Estimated by a model fitted to DFT

surrogate r²SCAN+rVV10 gives CaNb₂O₆ (100) with a TaN (10-11) (P-6m2) overlayer (remark: this method failed a lab check: work of separation) a work of separation of 2.49 J/m². surrogate r²SCAN+rVV10 predicts that Ba₂MgWO₆ (100) with an AlP (110) overlayer has a work of separation of 1.23 J/m². surrogate r²SCAN+rVV10 gives B₆O (10-11) with a HoTl (111) overlayer (remark: this method failed a lab check: work of separation) a work of separation of 3.23 J/m². surrogate r²SCAN+rVV10 gives PtSb (10-10) with a CoGa (110) overlayer a work of separation of 1.82 J/m². surrogate r²SCAN+rVV10 gives tetragonal HfO₂ (001) with a Cu (111) overlayer (remark: this method failed a lab check: work of separation) a work of separation of 0.87 J/m². surrogate r²SCAN+rVV10 predicts that TaMoN (001) with a LiGa (111) overlayer has a work of separation of 1.34 J/m². surrogate r²SCAN+rVV10 gives LaSb (100) with a HfB₂ (10-11) overlayer a work of separation of 2.17 J/m². surrogate r²SCAN+rVV10 gives TaN (10-11) (P-6m2) with a HoMg (100) overlayer a work of separation of 3.41 J/m². surrogate r²SCAN+rVV10 gives RuTe₂ (111) with a PdSb₂ (111) overlayer (remark: this method failed a lab check: work of separation) a work of separation of 1.88 J/m². surrogate r²SCAN+rVV10 gives CaP (10-10) with a cubic TaN (100) overlayer (remark: this method failed a lab check: work of separation) a work of separation of 1.56 J/m². surrogate r²SCAN+rVV10 predicts that the interface between Na (110) and PdSi (111) (remark: this method has passed no lab check, and failed one on pairs that react) has a work of separation of 1.44 J/m². surrogate r²SCAN+rVV10 gives NbIr (101) with a Nb₃Au (111) overlayer a work of separation of 4.26 J/m². surrogate r²SCAN+rVV10 gives TiS₃ (001) with a CaF₂ (111) overlayer a work of separation of 0.31 J/m². surrogate r²SCAN+rVV10 gives PbS (100) with a cubic TaN (100) overlayer (remark: this method failed a lab check: work of separation) a work of separation of 1.58 J/m². surrogate r²SCAN+rVV10 predicts that tetragonal PbTiO₃ (100) with a Sr₂Si (001) overlayer has a work of separation of 1.67 J/m². surrogate r²SCAN+rVV10 predicts that Rb₂PtCl₆ (100) with a NbSb₂ (20-1) overlayer (remark: this method failed a lab check: work of separation) has a work of separation of 0.23 J/m². surrogate r²SCAN+rVV10 predicts that CaHI (001) with a tetragonal HfO₂ (100) overlayer has a work of separation of 0.31 J/m². surrogate r²SCAN+rVV10 gives Hf (0001) with a Sr (10-10) overlayer a work of separation of 1.75 J/m². surrogate r²SCAN+rVV10 predicts that P63/mmc Pt2Si3(10-10) on I4/mmm In(110) has a work of separation of 1.41 J/m². surrogate r²SCAN+rVV10 predicts that V₃Si (110) with a NdSb (100) overlayer has a work of separation of 2.56 J/m². surrogate r²SCAN+rVV10 gives Fd-3m Fe3O4(110) on P-62m SrP(10-10) (remark: this method failed a lab check: work of separation) a work of separation of 2.19 J/m². surrogate r²SCAN+rVV10 predicts that Pmc21 ScAlN2(100) [wurtzite (11-20)] on Pbam Ca2SnO4(010) has a work of separation of 1.72 J/m². surrogate r²SCAN+rVV10 gives Y₃TaO₇ (100) with a Cu₂SnTe₃ (010) overlayer (remark: this method failed a lab check: work of separation) a work of separation of 0.76 J/m². surrogate r²SCAN+rVV10 gives P63/mmc Ti(0001) on Fd-3m ZrW2(111) a work of separation of 5.65 J/m². surrogate r²SCAN+rVV10 predicts that I4/mmm Rb2HgO2(101) on P-3m1 Li2CeP2(0001) has a work of separation of 0.62 J/m². surrogate r²SCAN+rVV10 gives Pm-3m ThRh3(111) on P-3m1 Ho2O2Se(0001) (remark: this method failed a lab check: work of separation) a work of separation of 1.6 J/m². surrogate r²SCAN+rVV10 gives PdCoO₂ (01-12) with a LaMg₃ (110) overlayer a work of separation of 3.01 J/m². surrogate r²SCAN+rVV10 gives HgCdTe₂ (100) [zincblende (110)] with a Na₂HgO₂ (110) overlayer a work of separation of 0.42 J/m². surrogate r²SCAN+rVV10 predicts that Fm-3m TiN(100) on Fm-3m AgCl(100) (remark: this method failed a lab check: work of separation) has a work of separation of 1.01 J/m². surrogate r²SCAN+rVV10 gives TiO (20-1) with a TiRu (100) overlayer a work of separation of 5.04 J/m². surrogate r²SCAN+rVV10 predicts that Nb₃Te₄ (10-10) with a Ru₂Si (010) overlayer has a work of separation of 2.1 J/m². surrogate r²SCAN+rVV10 predicts that PdCoO₂ (01-15) with a Ru (0001) overlayer has a work of separation of 3.23 J/m².